# ML estimates for materials that may not exist (not simulated directly)

When ML BiOBr in contact with 1T-TaS2 is calculated with ML-r2SCAN+rVV10, the unrelaxed work of separation is 0.24 J/m².

When monolayer HfS2 on Hf(0001) is calculated with ML-r2SCAN+rVV10, the unrelaxed work of separation is 2.71 J/m².

We ran ML-r2SCAN+rVV10 on ML SnSe in contact with Mo (111) and found that its unrelaxed work of separation is 3.84 J/m².

When ML SnS2 in contact with Fe (110) is calculated with ML-r2SCAN+rVV10, the unrelaxed work of separation is 5.84 J/m².

We ran ML-r2SCAN+rVV10 on ML MoSi2N4 in contact with Tl (0001) and found that its unrelaxed work of separation is 0.33 J/m².

We ran ML-r2SCAN+rVV10 on ML ZrNCl in contact with PdTe2 and found that its unrelaxed work of separation is 0.20 J/m².

We ran ML-r2SCAN+rVV10 on ML SnS in contact with Mo (110) and found that its unrelaxed work of separation is 3.93 J/m².

We ran ML-r2SCAN+rVV10 on ML MoSe2 in contact with CoSi2 (111) and found that its unrelaxed work of separation is 0.40 J/m².

We ran ML-r2SCAN+rVV10 on monolayer antimonene on Ir(111) and found that its unrelaxed work of separation is 1.92 J/m².

We ran ML-r2SCAN+rVV10 on ML BiOBr in contact with Pb (111) and found that its unrelaxed work of separation is 0.31 J/m².

We ran ML-r2SCAN+rVV10 on ML WSSe (Se side down) in contact with Tl (10-10) and found that its unrelaxed work of separation is 0.37 J/m².

When ML MoSi2N4 in contact with graphite is calculated with ML-r2SCAN+rVV10, the unrelaxed work of separation is 0.35 J/m².

When monolayer ZrNCl on NiSi2(111) is calculated with ML-r2SCAN+rVV10, the unrelaxed work of separation is 0.27 J/m².

We ran ML-r2SCAN+rVV10 on ML MoSe2 in contact with Zr (10-10) and found that its unrelaxed work of separation is 2.26 J/m².

When monolayer Bi2Te3 on TiN(100) is calculated with ML-r2SCAN+rVV10, the unrelaxed work of separation is 0.65 J/m².

We ran ML-r2SCAN+rVV10 on ML PdS2 in contact with Zn (10-10) and found that its unrelaxed work of separation is 0.44 J/m².

When monolayer TiS3 on VS2 is calculated with ML-r2SCAN+rVV10, the unrelaxed work of separation is 0.31 J/m².

When monolayer MoSSe (Se side down) on Rh(111) is calculated with ML-r2SCAN+rVV10, the unrelaxed work of separation is 1.40 J/m².

We ran ML-r2SCAN+rVV10 on ML PtS2 in contact with VTe2 and found that its unrelaxed work of separation is 0.29 J/m².

When ML BiOI in contact with Ti3C2Cl2 is calculated with ML-r2SCAN+rVV10, the unrelaxed work of separation is 0.22 J/m².

We ran ML-r2SCAN+rVV10 on monolayer phosphorene on PdTe2 and found that its unrelaxed work of separation is 0.33 J/m².

When monolayer antimonene on TiSe2 is calculated with ML-r2SCAN+rVV10, the unrelaxed work of separation is 0.26 J/m².

When monolayer arsenene on Y(10-10) is calculated with ML-r2SCAN+rVV10, the unrelaxed work of separation is 5.05 J/m².

When ML HfSe2 in contact with NiSi2 (110) is calculated with ML-r2SCAN+rVV10, the unrelaxed work of separation is 0.36 J/m².

When ML SnS2 in contact with AuIn2 (111) is calculated with ML-r2SCAN+rVV10, the unrelaxed work of separation is 0.64 J/m².

When ML SnSe in contact with Ir (110) is calculated with ML-r2SCAN+rVV10, the unrelaxed work of separation is 3.77 J/m².

We ran ML-r2SCAN+rVV10 on ML arsenene in contact with CuZn (110) and found that its unrelaxed work of separation is 0.86 J/m².

When ML MoTe2 in contact with Ta (111) is calculated with ML-r2SCAN+rVV10, the unrelaxed work of separation is 1.62 J/m².

We ran ML-r2SCAN+rVV10 on monolayer MoS2 on In(001) and found that its unrelaxed work of separation is 0.43 J/m².

We ran ML-r2SCAN+rVV10 on ML MoSi2N4 in contact with TiS2 and found that its unrelaxed work of separation is 0.29 J/m².

We ran ML-r2SCAN+rVV10 on ML PdS2 in contact with VN (100) and found that its unrelaxed work of separation is 0.81 J/m².